## amorphous As24Ge21Si8Te47
ML-r2SCAN+D3 results
remark: a learned potential made the glass
formation energy: 0.08 eV/atom

## glassy silicon lanthanum titanium strontium oxide (La/(Si+La+Ti+Sr) = 0.35, Ti/(Si+La+Ti+Sr) = 0.09, Sr/(Si+La+Ti+Sr) = 0.05)
ML-r2SCAN results
remark: a learned potential made the glass
formation energy: -3.29 eV/atom

## glassy As-Ge (17 at.% Ge, balance As)
ML-r2SCAN+D3 results
remark: a learned potential made the glass
formation energy: -0.02 eV/atom

## glassy S-As-Te (33 at.% As and 10 at.% Te, balance S)
ML-r2SCAN+D3 results
remark: a learned potential made the glass
formation energy: -0.02 eV/atom

## glassy Ge-Te-As-Ga (33 at.% Te, 21 at.% As and 4 at.% Ga, balance Ge)
ML-r2SCAN+D3 results
remark: a learned potential made the glass
formation energy: 0.05 eV/atom

## glassy Si-As (11 at.% As, balance Si)
ML-r2SCAN+D3 results
remark: a learned potential made the glass
formation energy: -0.46 eV/atom

## amorphous Ga32Ge22S9Te30Sb7
ML-r2SCAN+D3 results
remark: a learned potential made the glass
formation energy: -0.20 eV/atom

## glassy Se-Te-Si-Ge (6 at.% Te, 5 at.% Si and 5 at.% Ge, balance Se)
ML-r2SCAN+D3 results
remark: a learned potential made the glass
formation energy: -0.03 eV/atom

## glassy SiSrLaON (16.5 at.% Si, 15.6 at.% Sr, 10.1 at.% La, 45.6 at.% O and 12.1 at.% N)
ML-r2SCAN results
remark: a learned potential made the glass
formation energy: -2.84 eV/atom

## amorphous Si55Ti41Sr4 oxynitride with 12% N
ML-r2SCAN results
remark: a learned potential made the glass
formation energy: -2.72 eV/atom

## glassy SiZrON (26.9 at.% Si, 7.6 at.% Zr, 59 at.% O and 6.6 at.% N)
ML-r2SCAN results
remark: a learned potential made the glass
formation energy: -2.80 eV/atom

## amorphous Al47Si43La10 oxide
ML-r2SCAN results
remark: a learned potential made the glass
formation energy: -3.10 eV/atom